Rb2NiLu2O7(1 0 0) (space group Cmcm) by ML-r2SCAN meta-GGA => γ_surf 0.33 J m⁻²